Estimates, from a fitted model

Columns: ML-estimated bulk modulus [GPa]; ML-estimated formation enthalpy [eV per atom]
CuOs2O6: 230 -1.01
sodium bromite: 25 -0.76
YSCl: 31 -2.52
ScInO3: 180 -2.92
AgCuZn₂F₇: 80 -2.17
Mg2.98Y0.02Sb2: 39 -0.49
HoCr₂: 90 0.05
VW₂O₉: 60 -2.19
Sm2SnS5: 80 -1.67
Li4Mo2P6S6O11: 30 -1.74
La₂N₂O₃S₄Sr: 55 -1.84
La2Mn1.94Zn0.06O7: 160 -2.90
Ca₂InPO₆ [Fm3̄m]: 150 -2.87
MnBeF4: 80 -3.28
LaYPt₃: 130 -1.09
Zn0.9Be0.1Te: 53 -0.59